# Properties predicted by machine learning for real and hypothetical materials (not calculations)

ML-r2SCAN meta-GGA predicts that triclinic Zn$_3$(HPN$_4$)(SN$_3$)$_2$·H$_2$N [P-1] has an effective mass (holes) of 6.4 m₀.
ML-r2SCAN meta-GGA predicts that orthorhombic LiCa$_3$P$_2$H [Pnma] has an effective mass (holes) of 0.87 m₀.
ML-r2SCAN+rVV10 gives Sr9Ge2BiPN8 [P-1] an effective mass (holes) of 2.07 m₀.
ML-r2SCAN+rVV10 gives monoclinic CuScSe$_2$ [C2/m] an effective mass (holes) of 0.55 m₀.
ML-r2SCAN+rVV10 gives P17H16N2O4S [P-1] an effective mass (holes) of 7.1 m₀.
ML-r2SCAN+rVV10 predicts that RbLiBrCl [Cmcm] has an effective mass (holes) of 2.16 m₀.
ML-r2SCAN meta-GGA predicts that tetragonal AgCu$_2$VSe$_4$ [P-42m] has an effective mass (holes) of 0.70 m₀.
ML-r2SCAN+rVV10 gives trigonal Ag$_2$TeBr$_3$F$_3$ [P31m] an effective mass (holes) of 2.35 m₀.
ML-r2SCAN meta-GGA gives monoclinic TlSeO$_2$F [P2$_1$/m] an effective mass (holes) of 1.67 m₀.
ML-r2SCAN meta-GGA predicts that trigonal Na$_2$LaSmMg$_2$H$_{12}$ [P3] has an effective mass (holes) of 1.37 m₀.
ML-r2SCAN meta-GGA predicts that triclinic RbPuO$_2$(PbO$_4$) [P-1] has an effective mass (holes) of 4.3 m₀.
ML-r2SCAN meta-GGA gives Pb2CuSbO6 [R-3] an effective mass (holes) of 1.73 m₀.
ML-r2SCAN+rVV10 gives K6BrCl5 [C2/m] an effective mass (holes) of 4.8 m₀.
ML-r2SCAN+U gives monoclinic CsNp$_2$(AsSe$_4$)$_3$ [P2$_1$/c] an effective mass (holes) of 6.0 m₀.
ML-r2SCAN meta-GGA gives trigonal AgZnGaF$_6$ [P-31c] an effective mass (holes) of 6.2 m₀.
ML-r2SCAN meta-GGA gives monoclinic KTl$_3$(TeO$_3$)$_2$ [C2/m] an effective mass (holes) of 1.30 m₀.
ML-r2SCAN+U predicts that triclinic Ba$_2$CrHfO$_6$ [P1] has an effective mass (holes) of 4.7 m₀.
ML-r2SCAN+rVV10 predicts that cubic CsCa$_3$Cl$_7$ [F-43m] has an effective mass (holes) of 4.8 m₀.
ML-r2SCAN meta-GGA gives monoclinic MgTa$_2$O(As$_4$O$_{13}$)(As$_2$O$_7$) [C2/m] an effective mass (holes) of 6.0 m₀.
ML-r2SCAN+rVV10 gives cubic Sr$_3$AsN [Pm-3m] an effective mass (holes) of 0.48 m₀.
ML-r2SCAN meta-GGA gives triclinic CrO(TeO$_4$) [P-1] an effective mass (holes) of 1.40 m₀.
ML-r2SCAN meta-GGA predicts that pseudo-hollandite RbCr$_5$Se$_8$ has an effective mass (holes) of 1.24 m₀.
ML-r2SCAN meta-GGA gives orthorhombic LiLa$_4$CuO$_8$ [Cmmm] an effective mass (holes) of 2.41 m₀.
ML-r2SCAN meta-GGA gives monoclinic AcNd$_2$Al$_4$Cu$_3$S$_{12}$ [C2/m] an effective mass (holes) of 1.51 m₀.